Neural-network predictions for known or invented materials (not calculations):

1. Ca8MgAg2 (Immm): ML-r²SCAN formation energy -0.1 eV/atom
2. BaTiO₃/LaAlₓSc₁₋ₓO₃ (x = 0.5) heterostructure (substrate: KTaO₃(001)): an ML model of a dielectric-dependent hybrid + SOC (remark: this method failed a lab check) electron barrier from the first layer into the second 2.9 eV
3. Nd₂Ni₈P₇Pd₄ (P-6): ML-r²SCAN formation energy -0.8 eV/atom
4. amorphous Ta88Ti12 oxide: ML-r2SCAN with HSE06's shift (remark: a learned potential made the glass; this method failed a lab check) estimated Tauc gap 4.5 eV
5. crystalline Zr3ScN4 on amorphous HfSiO4 with 2 O/nm² between them: ML-r²SCAN (remark: a learned potential made the glass) unrelaxed work of separation 2.7 J/m²
6. amorphous SiO2/HfO2 with an oxide layer of Tl, at 3.6×10¹⁴ cations/cm²: ML-r²SCAN (remark: a learned potential made the glass; this method failed a lab check; the HfO2 is largely crystalline) threshold shift -1.16 V
7. LuZrO3F (R-3m): ML-r²SCAN shear modulus 84 GPa
8. ZnS0.75Se0.25/In0.0625Al0.1875Ga0.75As0.875Sb0.125 on ZnS(001): ML-HSE06 + SOC (remark: this method failed a lab check) hole barrier from the first layer into the second -1.7 eV
9. (001)-oriented Ni₂VTe₂ surface (P4mm): ML-rev-vdW-DF2 work function 4.4 eV
10. Lu2ZnPb3O7 (I4/mmm), (001) surface: ML-r²SCAN ionization potential 4.5 eV
11. amorphous Hf92Al8 at 3.021 g/cm³: ML-r2SCAN+rVV10 (remark: a learned potential made the glass) Young's modulus 130 GPa
12. CoAl5W3O18 (C2/m), temperature: 300: ML-r²SCAN mean lattice thermal conductivity with one isotope of each element at 300 K by the Boltzmann equation in r2SCAN 18 W/(m K)